ZrSiO$_{4}$(110)/Nb$_{3}$Au(100) junction by ML-r2SCAN+rVV10 (remark: this method failed a lab check) -> W$_{sep}$ 1.9 J m⁻²
Co$_{2}$FeSi(110)/MgSc$_{2}$S$_{4}$(110) junction by ML-r2SCAN+rVV10 (remark: this method failed a lab check) -> W$_{sep}$ 1.2 J m⁻²
C2/m Pt3Si(11-1) on Fd-3m LiGa(111) by ML-r2SCAN+rVV10 (remark: this method failed a lab check) -> W$_{sep}$ 2.5 J m⁻²
Rb$_{2}$Se(111)/LaSeF(10$\bar{1}$0) junction by ML-r2SCAN+rVV10 (remark: this method failed a lab check) -> W$_{sep}$ 0.4 J m⁻²
I41md NbP(001) on R-3m Ca2PI(10-14) by ML-r2SCAN+rVV10 (remark: this method failed a lab check) -> W$_{sep}$ 1.6 J m⁻²
PrBr$_{3}$(10$\bar{1}$1)/Si(110) junction, fit 3 by ML-r2SCAN+rVV10 (remark: this method failed a lab check) -> W$_{sep}$ 0.5 J m⁻²
cubic NbN(100)/Mg$_{2}$PN$_{3}$(100) junction by ML-r2SCAN+rVV10 (remark: this method failed a lab check) -> W$_{sep}$ 1.3 J m⁻²
BaPdS$_{2}$(010)/cubic TaN(100) junction by ML-r2SCAN+rVV10 (remark: this method failed a lab check) -> W$_{sep}$ 1.1 J m⁻²
TiS$_{3}$(001)/AgBr(100) junction by ML-r2SCAN+rVV10 (remark: this method failed a lab check) -> W$_{sep}$ 0.4 J m⁻²
Mg(0001)/InS(010) junction by ML-r2SCAN+rVV10 (remark: this method failed a lab check) -> W$_{sep}$ 1.3 J m⁻²
P4/mbm YB4(001) on Fd-3m Si(110), fit 2 by ML-r2SCAN+rVV10 (remark: this method failed a lab check) -> W$_{sep}$ 3.0 J m⁻²
Pd$_{7}$Se$_{4}$(110)/V$_{3}$B$_{4}$(001) junction by ML-r2SCAN+rVV10 (remark: this method failed a lab check) -> W$_{sep}$ 3.8 J m⁻²